Properties predicted by machine learning for known or invented materials (not calculations).

With ML-DFT-r2SCAN, we obtain for LaIr2SiP (space group I4mm) a ρ × λ (best axis) of 13 ×10⁻¹⁶ Ω m².